# Properties predicted by machine learning

When Te2Au6SeS12 (space group I4/mmm) is calculated with ML-r2SCAN meta-GGA, the rigidity modulus is 14.6 GPa.
We ran ML-r2SCAN+rVV10 on a neutral P vacancy in NaP (space group P212121) (P-rich) and found that its formation enthalpy is 1.69 eV.
We ran ML-r2SCAN+U on a pair of Ti_O and O_Ti antisite defects in Ti2V3WO9 (space group P-1) (charge: 0) and found that its antisite pair formation energy (nearby sites) is 7.96 eV.
When Ba2SSe (space group R3m) is calculated with ML-HSE06 hybrid DFT, the predicted band gap is 3.02 eV.
When AgRuSi (space group Pnma) is calculated with ML-r2SCAN meta-GGA, the rigidity modulus is 55 GPa.
We ran ML-r2SCAN with HSE06 band edges on YGe on ZnTe(001) (remark: this method failed a lab check) and found that its φBn is 0.86 eV.
We ran ML-r2SCAN+rVV10 on bilayer PbCl2 (remark: this method failed a lab check) and found that its work of separation W_sep is 0.254 J/m^2.
We ran an ML model of a dielectric-dependent hybrid + SOC on β-In0.5Ga1.5O3/β-Ga2O3 on β-Al0.5In0.5GaO3(−201) (remark: this method failed a lab check) and found that its hole barrier from β-In0.5Ga1.5O3 into β-Ga2O3 is 0.17 eV.
When X1-La2SiO5(100) grown on orthorhombic Ta3N5(110) is calculated with ML-r2SCAN+rVV10 with HSE06 band edges, the hole barrier from La2SiO5 into Ta3N5 is -1.96 eV.
When a Vac_Cu^0 center in CsCu2VTe4 (space group Ama2) (under copper-rich conditions) is calculated with ML-r2SCAN meta-GGA, the formation enthalpy is 0.95 eV.
When the (0001) surface of MoGaGe (space group P3212) is calculated with ML-RPBE, the ΔE_ads(CO) at the RPBE level is -1.78 eV.
When Rb3NaCr2O8 (space group P-3m1) is calculated with ML-r2SCAN meta-GGA, the average electron effective mass is 7.3 m_0.
We ran ML-r2SCAN meta-GGA on AlSi2ON3 (space group P21/m) (temp. 300 K) and found that its kL (no isotope scattering) is 93 W/(m·K).
When a-C22N18Ta60 (density 2.711 g/cm³) is calculated with ML-r2SCAN+rVV10 (remark: a learned potential made the glass), the formation energy is -0.27 eV per atom.
We ran ML-r2SCAN+rVV10 with HSE06 band edges on monolayer PtSe2 contacted by Os(10-10) (remark: this method failed a lab check) and found that its φBn is 1.30 eV.
When monolayer ZrSe2 contacted by AuAl2(111) is calculated with ML-r2SCAN+rVV10 with HSE06 band edges (remark: this method failed a lab check), the φBn is 0.25 eV.